Machine-learning estimates, not calculations

[surrogate r²SCAN+rVV10] film of cubic ZnSe(110) on tetragonal SrTiN2(001): interface separation energy = 0.61 J/m2
[surrogate r²SCAN+rVV10] film of cubic RuAl(110) on tetragonal Fe2B(211): interface separation energy = 4.24 J/m2
[surrogate r²SCAN+rVV10] film of tetragonal CoGa3(100) on pyrite-type PtAs2(110) (remark: this method failed a lab check: work of separation): interface separation energy = 2.06 J/m2
[surrogate r²SCAN+rVV10] Pm-3m NbRh3(110) on P63/mmc Cd(0001): interface separation energy = 2.93 J/m2
[surrogate r²SCAN+rVV10] Sr(111) on VC(001) (rock salt structure) (remark: this method has passed no lab check, and failed one on pairs that react): work of interfacial separation per unit area = 1.65 J/m2
[surrogate r²SCAN+rVV10] interface between La(111) and PbWO4(001) (remark: this method failed a lab check: a work of adhesion's change between two substrates): work of interfacial separation per unit area = 1.41 J/m2
[surrogate r²SCAN+rVV10] film of tetragonal TiAl(110) on stannite Cu2CdSnTe4(103) (remark: this method failed a lab check: work of separation): interface separation energy = 1.81 J/m2
[surrogate r²SCAN+rVV10] film of hexagonal WB2(10-12) on orthorhombic Nb2C(201): interface separation energy = 5.28 J/m2
[surrogate r²SCAN+rVV10] film of fcc Au(100) on tetragonal TiGa3(001): interface separation energy = 2.95 J/m2
[surrogate r²SCAN+rVV10] film of orthorhombic CaTi2O4(010) on hexagonal AlN(10-10) (remark: this method failed a lab check: work of separation): interface separation energy = 2.42 J/m2
[surrogate r²SCAN+rVV10] R-3 Mo3Te4(11-20) on P63/mmc Hf(0001): interface separation energy = 2.22 J/m2
[surrogate r²SCAN+rVV10] Fm-3m SrSe(100) on Fm-3m PbSe(110): interface separation energy = 0.45 J/m2
[surrogate r²SCAN+rVV10] film of orthorhombic Fe3Al2Si4(010) on InSe(0001) [P63/mmc] (remark: this method failed a lab check: work of separation): interface separation energy = 1.16 J/m2
[surrogate r²SCAN+rVV10] Ce(001) on TaB(111) (CrB structure) (remark: this method has passed no lab check, and failed one on pairs that react): work of interfacial separation per unit area = 3.45 J/m2
[surrogate r²SCAN+rVV10] film of fcc Pt(100) on hexagonal MgTe(10-10) (remark: this method failed a lab check: work of separation): interface separation energy = 2.14 J/m2
[surrogate r²SCAN+rVV10] film of hexagonal CrSb(10-10) on antifluorite Na2O(111) (remark: this method failed a lab check: work of separation): interface separation energy = 0.43 J/m2
[surrogate r²SCAN+rVV10] film of hexagonal MoS2(0001) on cubic AlAs(111)A: interface separation energy = 0.36 J/m2
[surrogate r²SCAN+rVV10] Pm-3m TiRu(110) on Im-3m V(110): interface separation energy = 6.03 J/m2
[surrogate r²SCAN+rVV10] film of hexagonal Sm(0001) on hexagonal Ti2InN(0001): interface separation energy = 3.18 J/m2
[surrogate r²SCAN+rVV10] R-3m Sr3P2O8(0001) on I-42d CuBSe2(103): interface separation energy = 0.51 J/m2
[surrogate r²SCAN+rVV10] film of hexagonal Ti(0001) on cubic Nb3Pt(110): interface separation energy = 4.92 J/m2
[surrogate r²SCAN+rVV10] P63/mmc Pt2Si3(0001) on I4/mcm V5Si3(100): interface separation energy = 4.27 J/m2
[surrogate r²SCAN+rVV10] P-6m2 NbN(10-11) on R-3m RbLaSe2(0001) (remark: this method failed a lab check: work of separation): interface separation energy = 0.29 J/m2
[surrogate r²SCAN+rVV10] film of orthorhombic ZrGe2(010) on rutile RuO2(100): interface separation energy = 3.92 J/m2
[surrogate r²SCAN+rVV10] film of cubic ScPt3(100) on orthorhombic FeAl3Si2(001): interface separation energy = 4.86 J/m2
[surrogate r²SCAN+rVV10] F-43m SiC(100) on Pnma GaO2H(100): interface separation energy = 4.46 J/m2
[surrogate r²SCAN+rVV10] film of hexagonal Co(0001) on cubic ZnS(111)B (remark: this method failed a lab check: work of separation): interface separation energy = 2.09 J/m2
[surrogate r²SCAN+rVV10] Fd-3m C(111) on R-3c CaCO3(0001): interface separation energy = 0.46 J/m2
[surrogate r²SCAN+rVV10] film of fcc Au(110) on orthorhombic SrBi2Ta2O9(100) (remark: this method failed a lab check: work of separation): interface separation energy = 0.96 J/m2
[surrogate r²SCAN+rVV10] film of hexagonal NbSi2(0001) on hexagonal SrCuAs(11-20) (remark: this method failed a lab check: work of separation): interface separation energy = 1.96 J/m2
[surrogate r²SCAN+rVV10] film of C40 NbGe2(10-10) on rhombohedral SrCN2(11-20) (remark: this method failed a lab check: work of separation): interface separation energy = 1.03 J/m2
[surrogate r²SCAN+rVV10] film of trigonal SnSe2(0001) on hexagonal Sr3GaN3(0001): interface separation energy = 0.6 J/m2